Rough figures, taken from calculations and perturbed at random.

The approximate DFT (r2SCAN) functional places the maximum saddle-point energy of jumps in which the solute moves for Ga migration by the vacancy mechanism in MgO (Fm-3m, rock-salt, on Mg's site, paired with a vacancy of Mg, charge -1) at 2.17 eV.
The short answer is that the approximate hybrid DFT (HSE06) maximum saddle-point energy of jumps in which the solute moves for C migration by the vacancy mechanism in AlN (P63mc, wurtzite, on N's site, paired with a vacancy of N, charge +2) is about 1.6 eV.
The maximum saddle-point energy of jumps in which the solute moves that approximate DFT (r2SCAN) assigns to In-vacancy-assisted migration of In-site Y in In<sub>2</sub>O<sub>3</sub> (Ia-3, #206, bixbyite, triply negative) is 2.33 eV.
System: Ti migration by the vacancy mechanism in Nb (Im-3m, bcc, on Nb's site, paired with a vacancy of Nb); functional: approximate DFT (r2SCAN); maximum saddle-point energy of jumps in which the solute moves: 0.15 eV.
Turning to Al-vacancy-assisted migration of Al-site Zr in Al<sub>2</sub>O<sub>3</sub> (R-3c, #167, corundum, doubly negative), the approximate DFT (r2SCAN) maximum saddle-point energy of jumps in which the solute moves amounts to 2.31 eV.
Within approximate DFT (r2SCAN), the maximum saddle-point energy of jumps in which the solute moves for N-vacancy-assisted migration of N-site P in ZrN (Fm-3m, #225, rock-salt) comes to about 3.7 eV.
